Estimates, from a fitted model

# ML-estimated band gap [electron-volts]; ML-estimated shear modulus [gigapascals]
LiCl0.5Br0.5 | 7.83, 18
LaCu3Se3 | 1.07, 27
NbCrSbS7 | 1.09, 22
BaAg2SiS4 | 2.40, 19
Cs2Mo4Nb3O18Rh | 1.39, 44
SrScTe2H (space group P4/nmm) | 1.25, 27
Te0.7Se0.3 | 0.71, 15
RbNiI3 | 1.48, 7.0